Surrogate-model predictions

bixbyite scandia, migration of the sulfur interstitial, 2+ charge state; ML-HSE; migration barrier 1.75 eV
corundum aluminum oxide, migration of the barium interstitial, 2+ charge state; ML-estimated r²SCAN; migration barrier 3.16 eV
BAs [F-43m], Hf migration by the interstitial mechanism, zinc-blende, charge +1; estimated HSE; migration barrier 2.2 eV
rutile titanium dioxide, diffusion of the P_O-V_O complex, 1+ charge state; estimated r²SCAN; migration barrier 1.7 eV